Surrogate-model predictions

a film of Ni3Si(111) on Mg2PN3(100) was studied in surrogate r²SCAN+rVV10 (remark: this method failed a lab check: work of separation), where its ideal work of separation (W_sep) equals 1.46 J m⁻². Within surrogate r²SCAN+rVV10, a film of SrHfO3(001) on Al5C3N(0001) is found to have an ideal work of separation (W_sep) of 1.27 J m⁻². Fm-3m Cu(110) on Immm Rb2PtS2(001) was studied in surrogate r²SCAN+rVV10 (remark: this method failed a lab check: work of separation), where its ideal work of separation (W_sep) equals 0.53 J m⁻². a film of ZrGe2(010) on LaPb3(100) was studied in surrogate r²SCAN+rVV10, where its ideal work of separation (W_sep) equals 2 J m⁻². Within surrogate r²SCAN+rVV10, R-3c LaCuO3(11-20) on Fd-3m HfMo2(100) is found to have an ideal work of separation (W_sep) of 5.2 J m⁻². a film of Cr(111) on YH2(111) was studied in surrogate r²SCAN+rVV10, where its ideal work of separation (W_sep) equals 1.88 J m⁻². Fm-3m Yb(100) on P63/mmc Pm(0001) was studied in surrogate r²SCAN+rVV10, where its ideal work of separation (W_sep) equals 1.72 J m⁻². Within surrogate r²SCAN+rVV10, C2/m Pt3Si(110) on P3121 GaPO4(0001) (remark: this method failed a lab check: work of separation) is found to have an ideal work of separation (W_sep) of 1.81 J m⁻². Within surrogate r²SCAN+rVV10, a film of RuO2(101) on ScAl3(110) is found to have an ideal work of separation (W_sep) of 3.94 J m⁻². Within surrogate r²SCAN+rVV10, a film of YGa2(10-11) on ScF3(110) (remark: this method failed a lab check: work of separation) is found to have an ideal work of separation (W_sep) of 1.06 J m⁻². I-4 Ni3P(101) on R-3c InF3(0001) was studied in surrogate r²SCAN+rVV10 (remark: this method failed a lab check: work of separation), where its ideal work of separation (W_sep) equals 0.94 J m⁻². P21/c NdPO4(010) on R-3m YOF(0001) was studied in surrogate r²SCAN+rVV10, where its ideal work of separation (W_sep) equals 0.63 J m⁻². Within surrogate r²SCAN+rVV10, a film of Ti(10-11) on PbS(111) (remark: this method failed a lab check: work of separation) is found to have an ideal work of separation (W_sep) of 2.78 J m⁻². Within surrogate r²SCAN+rVV10, Fm-3m NaF(100) on Pnma Ca3SiO(100) is found to have an ideal work of separation (W_sep) of 0.49 J m⁻². Within surrogate r²SCAN+rVV10, a film of CoSn(10-10) on MgGeP2(110) (remark: this method failed a lab check: work of separation) is found to have an ideal work of separation (W_sep) of 2.09 J m⁻². a film of Mg4Ta2O9(0001) on AlSb(111)B was studied in surrogate r²SCAN+rVV10, where its ideal work of separation (W_sep) equals 1.57 J m⁻². Within surrogate r²SCAN+rVV10, a film of AlB2-type YSi2(10-11) on orthorhombic BaTiO3(010) (remark: this method failed a lab check: work of separation) is found to have an ideal work of separation (W_sep) of 1.26 J m⁻². P63/m Nb3S4(11-20) on Fm-3m Cu(111) was studied in surrogate r²SCAN+rVV10, where its ideal work of separation (W_sep) equals 1.31 J m⁻². Pm-3m TaIr3(110) on Fd-3m Si(111) was studied in surrogate r²SCAN+rVV10 (remark: this method failed a lab check: work of separation), where its ideal work of separation (W_sep) equals 4.63 J m⁻². a film of Pt(111) on Ru2Si(010) was studied in surrogate r²SCAN+rVV10, where its ideal work of separation (W_sep) equals 4.54 J m⁻². Within surrogate r²SCAN+rVV10, Pm-3m NiAl(110) on R3m Sb2TeSe2(0001) (remark: this method failed a lab check: work of separation) is found to have an ideal work of separation (W_sep) of 0.71 J m⁻². Within surrogate r²SCAN+rVV10, a film of OsAl2(001) on ZnF2(100) is found to have an ideal work of separation (W_sep) of 2.11 J m⁻². P63/mmc Zr(10-11) on Fdd2 Sr3P4(110) was studied in surrogate r²SCAN+rVV10 (remark: this method failed a lab check: work of separation), where its ideal work of separation (W_sep) equals 2.37 J m⁻². Within surrogate r²SCAN+rVV10, Fm-3m Al(110) on C2/m Y2Si2O7(110) (remark: this method failed a lab check: work of separation) is found to have an ideal work of separation (W_sep) of 0.94 J m⁻².